These calculated values have been blurred a little, so none is exact.

Applied to the Σ5(210) CSL boundary of Cu (cell enlarged 2-fold) hosting S in interstitial cavity 1, approximate LDA (Quantum ESPRESSO, on a learned potential's structure) gives the ΔE_seg per defect as about -0.8 eV.
Checked the approximate DFT-r2SCAN ΔE_seg per defect for the vacancy-containing Σ3(111) Mo grain boundary (large-volume atomic site vacant, 2-fold supercell) and got -2.1 eV.
With exchange and correlation described by approximate DFT-r2SCAN, the ΔE_seg per defect for a Σ27(115) grain boundary in Rh with P in hole 1 is about -1.9 eV.
Evaluating the ΔE_seg per defect for a Σ17(410) grain boundary in Mo with O in hole 1 and O in hole 2 and O for its roomy atom with approximate r2SCAN (Ansatz, relaxing) gives -2.1 eV.
Applied to a Σ7(123) grain boundary in Rh with H at interstitial site 1, S at interstitial site 3, substitutional H at the loose site and substitutional P at the tight site, approximate r2SCAN+rVV10 (VASP, on a learned potential's structure, coarse mesh) gives the ΔE_seg per defect as about -0.65 eV.
